Surrogate-model predictions

crystal	theory	remark	W_sep [J m⁻²]
Pnnm Pd2B(101) on Pm-3m ThRh3(110)	ML-predicted r2SCAN+rVV10	-	4.12
MnGa (001) deposited on CaPtO₃ (010)	ML-predicted r2SCAN+rVV10	this method failed a lab check: work of separation	4.43
Ca (100) deposited on Ni₂In₃ (0001)	ML-predicted r2SCAN+rVV10	-	2.06
TaIr₃ (100) deposited on Cr₂AlC (0001)	ML-predicted r2SCAN+rVV10	-	5.89
Zr₃Te (110) deposited on Mg₂NF (101)	ML-predicted r2SCAN+rVV10	this method failed a lab check: work of separation	2.15
Im-3m Mo(100) on I41/amd YSi2(001)	ML-predicted r2SCAN+rVV10	-	4.3
MgAg (100) deposited on CaCd₂Sb₂ (0001)	ML-predicted r2SCAN+rVV10	this method failed a lab check: work of separation	1.18
CsICl₂ (101̄1) deposited on ScNiBi (110)	ML-predicted r2SCAN+rVV10	-	2.04
interface between RuAl (110) and TiO₂ (001) (anatase structure)	ML-predicted r2SCAN+rVV10	this method failed a lab check: a work of adhesion's change between two substrates	1.57
Si (110) deposited on BaWO₄ (001)	ML-predicted r2SCAN+rVV10	-	0.96
Ge (100) deposited on Th₃N₄ (0001)	ML-predicted r2SCAN+rVV10	-	1.26
LaPb₃ (100) deposited on Na (110)	ML-predicted r2SCAN+rVV10	-	1.06
Co₂FeAl (100) deposited on CoSn₂ (101)	ML-predicted r2SCAN+rVV10	-	2.91
CaSe (100) deposited on ZnAl₂Te₄ (100)	ML-predicted r2SCAN+rVV10	-	0.24
ScAl₃ (111) deposited on YPd₃ (100)	ML-predicted r2SCAN+rVV10	-	3.74
Immm Nb3B4(001) on R-3m RbLaSe2(0001)	ML-predicted r2SCAN+rVV10	this method failed a lab check: work of separation	0.25
Ti₅Si₄ (001) deposited on AgI (100)	ML-predicted r2SCAN+rVV10	this method failed a lab check: work of separation	1.63
cubic GeTe (100) deposited on LaOCl (001)	ML-predicted r2SCAN+rVV10	-	0.44
interface between Rh (001) and Li₂O (111) (antifluorite type)	ML-predicted r2SCAN+rVV10	this method failed a lab check: a work of adhesion's change between two substrates	1.05
Fm-3m K2Se(111) on R-3m Sr3V2O8(0001)	ML-predicted r2SCAN+rVV10	-	1.04
V₂AlC (0001) deposited on SiS₂ (100)	ML-predicted r2SCAN+rVV10	this method failed a lab check: work of separation	2.56
V (100) deposited on Nd₂O₂Te (103)	ML-predicted r2SCAN+rVV10	this method failed a lab check: work of separation	1.83
Pd₃B (001) deposited on SrTiO₃ (110)	ML-predicted r2SCAN+rVV10	this method failed a lab check: work of separation	1.53
Al (100) deposited on ScTe (101̄3)	ML-predicted r2SCAN+rVV10	-	1.71